amorphous Mo41In38Zn21 oxide by ML-r²SCAN (remark: a learned potential made the glass) => static dielectric constant 15